Formula	Symmetry	System	Method	Remark	Result
TaSe2/1L-SnS2 junction	-	-	ML-r2SCAN+rVV10 with HSE06 band edges	this method failed a lab check	Schottky barrier height for electrons 0.65 eV
AuCu4Pd15	P4/mmm	neutral vacancy on the palladium sublattice, Pd-rich growth conditions	ML-r²SCAN	-	E_f 0.95 eV
(011) Hf2Y2O7 surface	P21/c	-	ML-r²SCAN	-	specific surface energy 1.18 J/m²
SnNi2Sc3Ba	I4/mmm	-	ML-r²SCAN	-	predicted band gap Eg 0.00 eV
amorphous 34.2Ga2O3-65.8ZnO (mol%)	-	-	ML-r²SCAN	a learned potential made the glass	zero-frequency dielectric constant 11.9
GeTiSe3	C2/m	arsenic replacing selenium	ML-r2SCAN+rVV10 with HSE06 band edges	further charges may be stable	(0/−1) thermodynamic transition level above the valence band edge 0.05 eV
AlAs0.0625Sb0.9375/Al0.625Ga0.375As0.125Sb0.875 on InP(001)	-	-	ML-HSE06 + SOC	this method failed a lab check	conduction band discontinuity ΔEc (positive if higher in the second layer) 0.08 eV
OsK3H7	Fmm2	potassium interstitial	ML-HSE	further charges may be stable	(+1/0) thermodynamic transition level above the valence band edge 3.77 eV
ZnSi8P	P-3m1	-	ML-r²SCAN	-	predicted band gap Eg 0.06 eV
HfTiO4	P42/mnm	Cl on O's site	ML-DD-RSH-CAM	further charges may be stable	(+1/0) thermodynamic transition level above the valence band edge 3.88 eV
CuNa2As3S9	P-3	-	ML-r2SCAN+rVV10	-	electron effective mass m* 1.74 m_0
Sr3La4O9	R3	-	ML-r2SCAN0	-	static εr 19.5
Mg(0001) on Ga2O3(010) (β-gallia structure)	-	-	ML-r2SCAN+rVV10	this method failed a lab check	interfacial work of separation 2.35 J/m²
BeCN2	Pca21	-	ML-r²SCAN	-	static εr 7.7
amorphous 49.1B2O3-23.3Ta2O5-17.2PbO-10.3SiO2 (mol%)	-	-	ML-r2SCAN+rVV10	a learned potential made the glass	Young's modulus E 50.0 GPa
Mn9Al9CrGa3	P6/mmm	(21-32) surface	ML-r²SCAN	-	work function 4.30 eV
ThV7	R-3m	-	ML-r²SCAN	-	electrical resistivity at 300 K 127 μΩ·cm
ZnK2Si4O10	P212121	absolute temperature 300 K	ML-r²SCAN	-	lattice thermal conductivity κl in the absence of isotopic disorder 1.10 W/mK
Pt15NiSe16	P4/mmm	nickel antisite on the selenium site	ML-HSE	further charges may be stable	(+1/0) thermodynamic transition level above the valence band edge 0.27 eV
amorphous 30.7Al2O3-61.4TiO2-7.8WO3 (mol%)	-	-	ML-r²SCAN	a learned potential made the glass	zero-frequency dielectric constant 16.8
interface of Al0.125Ga0.875Sb with In0.4375Al0.125Ga0.4375As grown on InAs(001)	-	-	ML-HSE06 + SOC	this method failed a lab check	valence band discontinuity ΔEv (positive if higher in the first layer) 0.44 eV
Cs2SBr4Cl2	I4/mmm	-	ML-HSE	-	predicted band gap Eg 2.36 eV
Ti2Pt2VGe	Pm	Ge vacancy	ML-HSE	further charges may be stable	(+1/0) thermodynamic transition level above the valence band edge 0.46 eV
Ir4VSb3	Im-3m	-	ML-r²SCAN	-	formation enthalpy -0.05 eV per atom
C10H10Br2Cl6N2Sn	P21/c	-	ML-r2SCAN+rVV10	-	electron effective mass m* 2.48 m_0
Ni3B(001) (Pnma) on top of Bi2TeO6(010) (Cmce)	-	-	ML-r2SCAN+rVV10	this method failed a lab check	interfacial work of separation 2.55 J/m²
Na6SrH15C11Cl4O4	P-1	-	ML-r2SCAN+rVV10	-	hole effective mass mh* 10.1 m_0
CrCoPdRh	Pmmm	-	ML-r²SCAN	-	shear modulus G 95 GPa
a-Mg0.66Ge0.34O0.846N0.329	-	-	an ML model of a learned potential	-	density ρ 3.39 g/cc
C14H26Cl8Cu2N4O2	P-1	-	ML-r2SCAN+rVV10	-	predicted band gap Eg 1.20 eV
CuAlO2(10-10) (P63/mmc)/CaTiO3(11-20) (R3m) interface	-	-	ML-r2SCAN+rVV10 with HSE06 band edges	-	valence band discontinuity ΔEv (positive if higher in the film) 2.13 eV
Ba3In2O6(001) (I4/mmm)/MgSe(100) (Fm-3m) interface	-	-	ML-r2SCAN+rVV10 with HSE06 band edges	-	valence band discontinuity ΔEv (positive if higher in the film) -1.73 eV